ML estimates for possibly hypothetical materials:

* film of cubic Cu3NbS4(100) on tetragonal Cu2ZnSiTe4(001): ML-r2SCAN+rVV10 with HSE06 band edges valence band offset Ev(Cu3NbS4) − Ev(Cu2ZnSiTe4) -1.37 eV